Estimated by a model fitted to DFT

{"formula": "Ibam Ti6Ge5(010) on I4/mcm Fe2B(001)", "xc": "surrogate r²SCAN+rVV10", "W_sep [J m-2]": 3.95}
{"formula": "Pmmn Ag3Sn(001) on P6/mmm VB2(10-12)", "xc": "surrogate r²SCAN+rVV10", "W_sep [J m-2]": 2.34}
{"formula": "TaNi₂ (110)/α-W (110) interface", "xc": "surrogate r²SCAN+rVV10", "W_sep [J m-2]": 5.36}
{"formula": "InBi (102)/Cu₃Sn (100) interface", "xc": "surrogate r²SCAN+rVV10", "W_sep [J m-2]": 1.14}
{"formula": "Pm-3m ScPt(110) on Fd-3m YNi2(110)", "xc": "surrogate r²SCAN+rVV10", "W_sep [J m-2]": 2.98}
{"formula": "Mg (101̄1)/Pb (111) interface", "xc": "surrogate r²SCAN+rVV10", "W_sep [J m-2]": 1.22}
{"formula": "V₂AlC (0001)/Li (100) interface", "xc": "surrogate r²SCAN+rVV10", "W_sep [J m-2]": 2.13}
{"formula": "Fm-3m Ca(110) on F-43m TmNiSb(110)", "xc": "surrogate r²SCAN+rVV10", "remark": "this method failed a lab check: work of separation", "W_sep [J m-2]": 1.72}